Approximate values from a learned model for known or invented materials (not calculations).

Crystal, Symmetry, Theory, Imaginary part of the interband dielectric function at 0.5 eV
LaAl2, #12, ML-DFT-r2SCAN, 51